All values below are estimates from a machine-learned model of what the named method would give, not calculations or measurements. Some random noise has been added.

Using ML-r²SCAN, we find that the segregation energy (final minus initial energy as the dopant leaves the semiconductor interior for the best interface site) for HfN0.52O1.22 on SiGe(100) with carbon on a host lattice site at the interface (remark: an idealized interface; a learned potential made the glass) is -1.0 eV.
The entry for an extra nickel atom between lattice sites at the interface between Tm0.9Zn0.1O1.45 and Ge(100) (remark: an idealized interface; a learned potential made the glass) records the ML-r²SCAN segregation energy (minimum dopant energy over interface sites minus its energy within the semiconductor) as -1.6 eV.
If ML-r²SCAN is used for one zinc atom in an interstitial position placed at the CrGe-on-Si(111) interface (remark: an idealized interface), the resulting energy of segregation (dopant at the optimal interface site minus dopant in the semiconductor) is -1.5 eV.
The ML-r²SCAN prediction for the dopant segregation energy (positive if the dopant prefers the semiconductor interior to every interface site) of arsenic at a site normally held by Ge at an interface site in the TaNi2/Ge(111) stack (remark: an idealized interface) is about -0.61 eV.
Applied to the antimony-on-Si substitution at the buried interface of Y0.8Sr0.2O1.4-covered Si(100) (remark: an idealized interface; a learned potential made the glass), ML-r²SCAN gives the interfacial segregation energy (energy at the preferred interface site, taking the semiconductor interior as zero) as -0.1 eV.
The entry for ruthenium at an interstitial site at the plane of contact between Ir2Si and Si(110) (remark: an idealized interface) records the ML-r²SCAN segregation energy as -3.13 eV.
The predicted interfacial segregation energy (energy at the preferred interface site, taking the semiconductor interior as zero) for the V3Sn/Si(110) heterointerface hosting a substitutional germanium atom (remark: an idealized interface), using ML-r²SCAN, is 0.1 eV.
ML-r²SCAN dopant segregation energy (best interface site relative to the semiconductor interior, negative if the interface is preferred) for the IrGa/Si(110) heterointerface hosting substitutional nitrogen on the Si site (remark: an idealized interface): about -2.3 eV.
For the segregation energy (best interface site versus semiconductor bulk, negative values favour pile-up) of interstitial palladium where Zr2Cu meets Si(111) (remark: an idealized interface), ML-r²SCAN yields -1.7 eV.
Question: For interstitial nickel at the junction of Cu and Si(110) (remark: an idealized interface), what is the energy of segregation (dopant at the optimal interface site minus dopant in the semiconductor) in ML-r²SCAN? Answer: about -0.9 eV.
The ML-r²SCAN prediction for the bulk-to-interface segregation energy of the Ag (fcc)/SiGe(100) interface with carbon at an interstitial site (remark: an idealized interface) is about -0.85 eV.
For reference, the ML-r²SCAN interface segregation energy (referenced to the dopant inside the semiconductor, negative if the best interface site attracts it) for an extra manganese atom between lattice sites at the buried interface of Y3Si5-covered SiGe(100) (remark: an idealized interface) is -2.2 eV.
According to ML-r²SCAN, the dopant segregation energy (best interface site relative to the semiconductor interior, negative if the interface is preferred) for the aluminum interstitial at the junction of V3Ge and SiGe(100) (remark: an idealized interface) equals -2.5 eV.
According to ML-r²SCAN, the segregation energy per dopant atom for one germanium atom in place of a host Si atom located at the Si(100)/Nb3Pt boundary (remark: an idealized interface) equals 0.3 eV.
We report the ML-r²SCAN dopant segregation energy (positive if the dopant prefers the semiconductor interior to every interface site) for a substitutional carbon atom at the interface between Zr6FeAl2 and Si(100) (remark: an idealized interface) as about -0.5 eV.
The value we adopt for the ML-r²SCAN bulk-to-interface transfer energy (dopant energy at the best interface site minus that in the semiconductor) of a single hydrogen interstitial at the buried interface of PdGa (relaxed from COD 8103055)-covered Si(111) (remark: an idealized interface) is -0.87 eV.
Entry for the hafnium interstitial at the buried interface of Zr3In (relaxed from COD 1539279)-covered Si(100) (remark: an idealized interface): ML-r²SCAN solute segregation energy (energy with the dopant at its preferred interface site less that with it in the semiconductor) = -3.08 eV.
The entry for selenium on a host lattice site at the BaGe/Si(111) interface (remark: an idealized interface) records the ML-r²SCAN interfacial dopant segregation energy as -2.4 eV.
